Surrogate-model predictions:

Calculations on Al2Au2Ba3 [Immm] with ML-DFT-r2SCAN yield a predicted bandgap energy of 0.00 eV.
Calculations on SnZn8Hg7S16 [P1] with ML-GW (G₀W₀@HSE06) yield a predicted bandgap energy of 1.31 eV.
With ML-r2SCAN+rVV10, we obtain for 1L-GaSe supported on ZrSiSe an unrelaxed W_sep of 0.26 J/m².
Calculations on Zn0.25Cd0.75S/AlAs on GaAs0.9375Sb0.0625(001) with ML-HSE06 + SOC (remark: this method failed a lab check) yield a conduction-band offset (AlAs minus Zn0.25Cd0.75S) of 0.74 eV.
With ML-DFT-r2SCAN, we obtain for the (3 0 -1) Ga2Li2TeS3 surface [C2] a surface energy of 0.52 J/m².
Calculations on amorphous Cu59Ge27Sc14 oxide with ML-r2SCAN+rVV10 (remark: a learned potential made the glass) yield a Young's modulus of 80 GPa.
With ML-r2SCAN+rVV10, we obtain for KBaNaAs4Pb2O14 [P21/m] a predicted bandgap energy of 4.16 eV.
With ML-DFT-r2SCAN, we obtain for the (010) surface of Ba6Bi3Sb [P21/c] a surface energy of 0.44 J/m².
Calculations on a neutral N vacancy in KLa4In2N3 [P21/m] (N-rich) with ML-DFT-r2SCAN yield an energy of formation of 3.09 eV.
Calculations on Pt2PdCoO6 [Cmmm] with ML-r2SCAN+U and HSE06 yield a total (electronic + ionic) dielectric constant of 11.4.
With ML-DFT-r2SCAN, we obtain for the (0 0 1) Sc7FeP8O32 surface [I-42m] a surface energy of 0.85 J/m².
Calculations on ZrGaO3F [P42/m] with ML-DFT-HSE06 yield a predicted bandgap energy of 5.44 eV.